Surrogate-model predictions

| formula | method | remark | work of separation [J/m2] |
|---|---|---|---|
| NbB₂(0001)/Ir(111) interface | ML-r2SCAN+rVV10 | - | 6.25 |
| PrB₆(111)/YB₁₂(111) interface | ML-r2SCAN+rVV10 | - | 3.09 |
| ZnO(112̄0)/BaSb₂O₆(101̄2) interface | ML-r2SCAN+rVV10 | - | 1.34 |
| PrMg(110)/ZnF₂(110) interface | ML-r2SCAN+rVV10 | this method failed a lab check: work of separation | 2.6 |
| α-W(110)/SrMoO₄(101) interface | ML-r2SCAN+rVV10 | this method failed a lab check: work of separation | 0.84 |
| LuRh₂(100)/tetragonal ZrO₂(001) interface | ML-r2SCAN+rVV10 | this method failed a lab check: work of separation | 2.18 |
| Cr₅B₃(112)/ZrS₂(0001) interface | ML-r2SCAN+rVV10 | this method failed a lab check: work of separation | 2.41 |
| R-3m RbDyO2(10-14) on C2/m In2Si2O7(110) | ML-r2SCAN+rVV10 | - | 1.24 |
| HfIr₃(100)/SrNbO₃(010) interface | ML-r2SCAN+rVV10 | - | 3.79 |
| Cmcm BaPd(010) on P42/ncm AuI(001) | ML-r2SCAN+rVV10 | this method failed a lab check: work of separation | 1.26 |
| I4/mcm CoSn2(110) on I4/mcm Hf2Ge(112) | ML-r2SCAN+rVV10 | - | 3.05 |
| I4/mcm Ta2Si(211) on Fm-3m CaF2(111) | ML-r2SCAN+rVV10 | this method failed a lab check: work of separation | 0.71 |
| PtP₂(100)/PdSe₂(001) interface | ML-r2SCAN+rVV10 | - | 0.89 |
| MnTiO₃(0001)/cubic C(111) interface | ML-r2SCAN+rVV10 | - | 1.35 |
| P-3m1 La2O2S(0001) on P63mc InN(0001)A | ML-r2SCAN+rVV10 | - | 1.66 |
| Co₂AlSi₂(0001)/K(111) interface | ML-r2SCAN+rVV10 | - | 1.14 |